Estimated by a model fitted to DFT

Task: estimate the surrogate HSE06 result for the Li-Ga pair (Li_Zr–Ga_O) in m-O2Zr.
Answer: Eb ((Ga_O–Li_Zr)[2-] from Ga_O[+] + Li_Zr[3-], positive = bound) 2.24 eV

Q: What does ML-estimated HSE06 give for the P-Mo pair (P_N–Mo_B) in hexagonal BN?
A: The Eb ((Mo_B–P_N)[2+] from Mo_B[2+] + P_N[0], positive = bound) is 1.51 eV.

Q: What does ML-estimated HSE06 give for the Lu-La pair (Lu_Hf–La_Hf) in o-HfO2 (Pca21, No. 29)?
A: The Eb ((La_Hf–Lu_Hf)[2+] from La_Hf[+] + Lu_Hf[+], positive = bound) is 0.77 eV.

Q: What does ML-HSE06 give for Pt on Si's site next to interstitial vanadium (V, which isn't a vacancy) in diamond cubic Si (Fd-3m)?
A: The Eb (neutral defects, positive = bound) is 1.6 eV.

Q: What does ML-estimated HSE06 give for the H-F pair (H_i–F_i) in zincblende AlAs?
A: The Eb (neutral defects, positive = bound) is 2.41 eV.

Q: What does ML-HSE06 give for the P-B pair (P_Si–B_Ge) in zincblende Si0.5Ge0.5 (modeled as an ordered alloy)?
A: The Eb (Fermi energy at mid-gap, positive = bound) is 0.23 eV.

Task: estimate the surrogate HSE06 result for the Zn-Ta pair (Zn_Al–Ta_Al) in theta-Al2O3.
Answer: Eb ((Ta_Al–Zn_Al)[2+] from Ta_Al[2+] + Zn_Al[0], positive = bound) 0.23 eV

Task: estimate the ML-HSE06 result for B on Si's site next to Sn on Si's site in β-Si3N4 (P63/m).
Answer: Eb ((B_Si–Sn_Si)[0] from B_Si[0] + Sn_Si[0], positive = bound) 0.32 eV